Output of a DFT surrogate for real and hypothetical materials (not calculations):

ML-DFT (r2SCAN) run on triclinic Cr₃Fe₃Si₃RuPt₂ (space group P1̄) finished: predicted electronic band gap = 0.0 eV
ML-DFT (r2SCAN) run on tetragonal GdNi₂Al₄ (space group I4/mmm) finished: modulus of rigidity (G) = 78 GPa
ML-DFT (r2SCAN) run on monoclinic Fe₈PdGa₇Ir₈O₄₈(1 1 1) surface (space group C2) finished: surface energy per unit area = 1.2 J m⁻²
ML-HSE06 with spin–orbit coupling run on Hg0.5625Zn0.4375Se/In0.125Al0.0625Ga0.8125As0.3125P0.6875 on In0.25Ga0.75As(001) (remark: this method failed a lab check) finished: valence-band edge of Hg₀.₅₆₂₅Zn₀.₄₃₇₅Se above that of In₀.₁₂₅Al₀.₀₆₂₅Ga₀.₈₁₂₅As₀.₃₁₂₅P₀.₆₈₇₅ = -0.2 eV
ML-r2SCAN+U run on orthorhombic K₂Co(PO₄)F (space group Pbcn) finished: enthalpy of formation = -2.4 eV/atom
ML-r2SCAN+rVV10 run on orthorhombic SrGa₂Te₄(010) covered by hexagonal La(0001) (remark: this method failed a lab check) finished: work per unit area to separate the interface into two free surfaces = 1.4 J m⁻²
ML-r2SCAN+rVV10 with HSE06 band edges run on monoclinic Y₂Si₂O₇(110)/orthorhombic LaGaO₃(100) finished: valence-band edge of Y₂Si₂O₇ above that of LaGaO₃ = -0.2 eV
ML-DFT (r2SCAN) run on Ta2Ni2Ge (space group R-3m), (01-18) surface finished: work function = 4.3 eV
ML-r2SCAN+rVV10 run on amorphous In₀.₅₈Hf₀.₂₈Si₀.₁₄O₁.₇₁ (remark: a learned potential made the glass) finished: ρ = 7.0 g/cm³
ML-RPBE run on orthorhombic TiAu₆Al₂(1 0 0) surface (space group Fmmm) finished: DFT-RPBE adsorption energy E_ads of C = 3.1 eV
ML-r2SCAN+rVV10 with HSE06 band edges run on fcc Ag(110)/monoclinic Cu₂GeSe₃(010) interface (remark: this method failed a lab check) finished: electron injection barrier = 0.1 eV
ML-r2SCAN with HSE06 band edges run on ZrNi₃/Si(110) interface, with interfacial B (remark: this method failed a lab check) finished: electron injection barrier = 0.5 eV